Estimates, from a fitted model

Columns: ML-estimated specific electrical resistance [μΩ-cm]; ML-estimated formation enthalpy [eV per atom]; ML-estimated highest phonon frequency [cm-1]; ML-estimated volume per atom [Å³]
Sm<sub>2.03</sub>Mg<sub>0.97</sub>Si<sub>2</sub> 66 -0.74 350 23
CeAs2W2 160 -0.58 260 19.2
TaGeAs 200 -0.46 280 16.7